Machine-learning estimates, not calculations

Formula, Method, Remark, Ideal work of separation [J/m²]
Ta₂Se₃(101̄) on top of BeS(110), surrogate r2SCAN+rVV10, this method failed a lab check: work of separation, 0.29
LuMg(110) on top of K₂PtS₂(001), surrogate r2SCAN+rVV10, this method failed a lab check: work of separation, 0.68
P6/mmm LaGa2(0001) on Fm-3m HgPo(100), surrogate r2SCAN+rVV10, -, 2.43
LaTaO₄(100) on top of BeTe(110), surrogate r2SCAN+rVV10, -, 1.06
HfMo₂(111) on top of Mo(111), surrogate r2SCAN+rVV10, -, 5.38
Fd-3m LaRu2(110) on P-3m1 MgBe2N2(10-11), surrogate r2SCAN+rVV10, this method failed a lab check: work of separation, 1.66
Gd₂BiO₂(101) on top of CoAl(100), surrogate r2SCAN+rVV10, -, 2.62
Zr₂Ni(101) on top of TaNi₂(001), surrogate r2SCAN+rVV10, -, 4.39
Zr₅Al₃C(101̄0) on top of LiPb(112̄0), surrogate r2SCAN+rVV10, -, 1.7
Ni₃C(011̄2) on top of WP₂(010), surrogate r2SCAN+rVV10, -, 3.28
Ba₂BiSbO₆(0001) on top of tetragonal ZrO₂(101), surrogate r2SCAN+rVV10, -, 0.74
Ca₃WO₆(101̄) on top of BiOBr(001), surrogate r2SCAN+rVV10, -, 0.45
Nb₃Ge(111) on top of KLaS₂(0001), surrogate r2SCAN+rVV10, this method failed a lab check: work of separation, 0.43
I-43m Pd16S7(110) on F-43m GaSb(110), surrogate r2SCAN+rVV10, this method failed a lab check: work of separation, 1.98
RuO₂(110) on top of PbSe(110), surrogate r2SCAN+rVV10, this method failed a lab check: work of separation, 0.84
NiAl(110) on top of Rh(110), surrogate r2SCAN+rVV10, -, 4.1
β-W(100) on top of Ir₃Si(001), surrogate r2SCAN+rVV10, -, 6.83
Ar(100) on top of monoclinic BiVO₄(010), surrogate r2SCAN+rVV10, -, 0.17
C2/m CuAl(001) on P4/nmm LaCuOS(102), surrogate r2SCAN+rVV10, this method failed a lab check: work of separation, 1.69
β-gallia-structured Ga₂O₃(100)/TiN(001) interface, surrogate r2SCAN+rVV10, this method failed a lab check: a work of adhesion's change between two substrates, 0.79
Cu₆Sn₅(001) on top of ZrSiS(001), surrogate r2SCAN+rVV10, -, 0.81
P63/mmc Ho(10-10) on Fm-3m TiN(100), surrogate r2SCAN+rVV10, -, 2.42
Ti₂O₃(011̄2) on top of LaRh₂(110), surrogate r2SCAN+rVV10, -, 2.21
Sc₃InN(110) on top of CoGa(110), surrogate r2SCAN+rVV10, -, 2.3
Rh(111) on Ni2Si(210) (Co2Si structure), surrogate r2SCAN+rVV10, "this method has passed no lab check, and failed one on pairs that react", 4.42
Rb₂O(111) on top of Bi₂Se₃(0001), surrogate r2SCAN+rVV10, -, 0.4